amorphous C62Hf29Ti9 oxide / ML-r2SCAN+rVV10 (remark: a learned potential made the glass) / Young's modulus 62 GPa
amorphous Se-Ge-As-P (18 at.% Ge, 11 at.% As and 11 at.% P, balance Se) / ML-r2SCAN+rVV10 (remark: a learned potential made the glass) / Young's modulus 16.3 GPa
amorphous W-H-Nb (36 at.% H and 25 at.% Nb, balance W, density 2.170 g/cm³) / ML-r2SCAN+rVV10 (remark: a learned potential made the glass) / Young's modulus 194 GPa
amorphous Sn27S66Te7 / ML-r2SCAN+rVV10 (remark: a learned potential made the glass) / Young's modulus 23.8 GPa
amorphous Ti-Ge-O (cation ratio Ti:Ge = 70:30) / ML-r2SCAN+rVV10 (remark: a learned potential made the glass) / Young's modulus 96 GPa
amorphous Bi62Nb38 oxide / ML-r2SCAN+rVV10 (remark: a learned potential made the glass) / Young's modulus 55 GPa
amorphous Te-Ge-As-Se (26 at.% Ge, 20 at.% As and 15 at.% Se, balance Te) / ML-r2SCAN+rVV10 (remark: a learned potential made the glass) / Young's modulus 21.6 GPa
amorphous Se-Ga-As (30 at.% Ga and 7 at.% As, balance Se) / ML-r2SCAN+rVV10 (remark: a learned potential made the glass) / Young's modulus 27.7 GPa
amorphous Fe-B-Co-Y (17 at.% B, 14 at.% Co and 5 at.% Y, balance Fe) / ML-r2SCAN (remark: a learned potential made the glass; the modulus is about 15% above a fully relaxed glass's) / Young's modulus 149 GPa
amorphous Se-Te-Ge (35 at.% Te and 3 at.% Ge, balance Se) / ML-r2SCAN+rVV10 (remark: a learned potential made the glass) / Young's modulus 15.5 GPa
amorphous P-N-H (41 at.% N and 5 at.% H, balance P, density 2.924 g/cm³) / ML-r2SCAN+rVV10 (remark: a learned potential made the glass) / Young's modulus 213 GPa
amorphous C:H (59 at.% H, density 1.718 g/cm³) / ML-r2SCAN+rVV10 (remark: a learned potential made the glass) / Young's modulus 82 GPa
amorphous B55Al31H14 at 2.538 g/cm³ / ML-r2SCAN+rVV10 (remark: a learned potential made the glass) / Young's modulus 238 GPa
amorphous Al81Ba19 oxide / ML-r2SCAN+rVV10 (remark: a learned potential made the glass) / Young's modulus 97 GPa
amorphous Se38Te62 / ML-r2SCAN+rVV10 (remark: a learned potential made the glass) / Young's modulus 17.5 GPa
amorphous B-Fe-Co-Te (33 at.% Fe, 16 at.% Co and 11 at.% Te, balance B) / ML-r2SCAN (remark: a learned potential made the glass; the modulus is about 15% above a fully relaxed glass's) / Young's modulus 136 GPa
amorphous Se-S-Sn (16 at.% S and 12 at.% Sn, balance Se) / ML-r2SCAN+rVV10 (remark: a learned potential made the glass) / Young's modulus 13.1 GPa
amorphous aluminum silicon potassium oxide (Al0.54Si0.34K0.12O1.55) / ML-r2SCAN+rVV10 (remark: a learned potential made the glass) / Young's modulus 79 GPa
amorphous W-H (46 at.% H, balance W, density 2.788 g/cm³) / ML-r2SCAN+rVV10 (remark: a learned potential made the glass) / Young's modulus 359 GPa
amorphous Cr89La11 oxide / ML-r2SCAN+rVV10 (remark: a learned potential made the glass) / Young's modulus 43.6 GPa
amorphous Sb-S-Ti (41 at.% S and 9 at.% Ti, balance Sb) / ML-r2SCAN+rVV10 (remark: a learned potential made the glass) / Young's modulus 27.7 GPa
amorphous Si-Hf-O (cation ratio Si:Hf = 57:43) / ML-r2SCAN+rVV10 (remark: a learned potential made the glass) / Young's modulus 83 GPa
amorphous aluminum barium oxide (Al0.64Ba0.36O1.32) / ML-r2SCAN+rVV10 (remark: a learned potential made the glass) / Young's modulus 70 GPa
amorphous Zr-Cu-B (43 at.% Cu and 7 at.% B, balance Zr) / ML-r2SCAN (remark: a learned potential made the glass; the modulus is about 15% above a fully relaxed glass's) / Young's modulus 81 GPa
amorphous Si-Na-P-O (cation ratio Si:Na:P = 76:13:11) / ML-r2SCAN+rVV10 (remark: a learned potential made the glass) / Young's modulus 58 GPa
amorphous tin magnesium silicon oxide (Sn0.69Mg0.16Si0.15O1.84) / ML-r2SCAN+rVV10 (remark: a learned potential made the glass) / Young's modulus 117 GPa
amorphous Si71Cu15La14 oxide / ML-r2SCAN+rVV10 (remark: a learned potential made the glass) / Young's modulus 66 GPa
amorphous Se-S-Si (38 at.% S and 9 at.% Si, balance Se) / ML-r2SCAN+rVV10 (remark: a learned potential made the glass) / Young's modulus 10.6 GPa
amorphous aluminum lanthanum zirconium oxide (Al0.53La0.4Zr0.07O1.535) / ML-r2SCAN+rVV10 (remark: a learned potential made the glass) / Young's modulus 100 GPa
amorphous Y81Si19 oxide / ML-r2SCAN+rVV10 (remark: a learned potential made the glass) / Young's modulus 107 GPa
amorphous Ta-La-O (cation ratio Ta:La = 90:10) / ML-r2SCAN+rVV10 (remark: a learned potential made the glass) / Young's modulus 88 GPa
amorphous In55Sn28W12Si5 oxide / ML-r2SCAN+rVV10 (remark: a learned potential made the glass) / Young's modulus 101 GPa